Surrogate-model predictions

surrogate r2SCAN+rVV10 predicts that cubic Ir(110) covered by cubic VIr₃(100) has an ideal work of separation (W_sep) of 6.3 J m-2.

surrogate r2SCAN+rVV10 predicts that cubic SrF₂(110) covered by cubic LaMg₃(100) (remark: this method failed a lab check: work of separation) has an ideal work of separation (W_sep) of 0.6 J m-2.

surrogate r2SCAN+rVV10 predicts that orthorhombic Ca₂SnO₄(010) covered by orthorhombic Zn₂SnO₄(001) [spinel (100)] has an ideal work of separation (W_sep) of 3 J m-2.

surrogate r2SCAN+rVV10 predicts that Fm-3m Au(100) on Pm-3m SrHg(110) has an ideal work of separation (W_sep) of 2.3 J m-2.

surrogate r2SCAN+rVV10 gives TiSi₂(001) [Cmcm] covered by tetragonal Ta₂Se(001) an ideal work of separation (W_sep) of 0.5 J m-2.

surrogate r2SCAN+rVV10 gives rhombohedral InF₃(112̄0) covered by rhombohedral TeO₃(0001) an ideal work of separation (W_sep) of 1.2 J m-2.

surrogate r2SCAN+rVV10 predicts that cubic K(100) covered by hexagonal NbB₂(0001) has an ideal work of separation (W_sep) of 1.5 J m-2.

surrogate r2SCAN+rVV10 predicts that P63/mmc Co(10-11) on I4/mmm NbPd3(101) has an ideal work of separation (W_sep) of 4.9 J m-2.

surrogate r2SCAN+rVV10 predicts that Pm-3m ThRh3(100) on Fm-3m Co(111) has an ideal work of separation (W_sep) of 4.1 J m-2.

surrogate r2SCAN+rVV10 predicts that monoclinic Nb₂O₅(100) covered by trigonal Ba₃MgNb₂O₉(0001) has an ideal work of separation (W_sep) of 1.3 J m-2.

surrogate r2SCAN+rVV10 gives cubic KMgF₃(100) covered by orthorhombic SrRuO₃(010) (remark: this method failed a lab check: work of separation) an ideal work of separation (W_sep) of 1.9 J m-2.

surrogate r2SCAN+rVV10 predicts that cubic Au(111) covered by rhombohedral LiPb(011̄2) has an ideal work of separation (W_sep) of 1.6 J m-2.